{"formula": "tetragonal ordered In4.5Ga0.5Bi", "sg": "P4/mmm", "xc": "ML-r²SCAN", "K0 [GPa]": 41}
{"formula": "amorphous Si70Mo30 oxide", "xc": "ML-r²SCAN", "remark": "a learned potential made the glass", "low-frequency dielectric constant": 5.5}